# Learned estimates of DFT results for materials that may not exist (not simulated directly)

Sc<sub>3</sub>Nb<sub>5</sub>Ga<sub>2</sub>C<sub>5</sub>Br (R3m, rhombohedral) was studied in ML-r2SCAN meta-GGA, where its ΔE<sub>f</sub> equals -0.77 eV per atom.

Within ML-r2SCAN meta-GGA, Mg<sub>6</sub>RhGa<sub>5</sub> (Cmmm, orthorhombic) is found to have a ΔE<sub>f</sub> of -0.22 eV per atom.

Within ML-r2SCAN+U, CsRb<sub>3</sub>Fe<sub>4</sub>F<sub>16</sub> (P1, triclinic) is found to have a ΔE<sub>f</sub> of -2.85 eV per atom.

AlRu<sub>2</sub>B (P2<sub>1</sub>/m, monoclinic) was studied in ML-r2SCAN meta-GGA, where its ΔE<sub>f</sub> equals -0.45 eV per atom.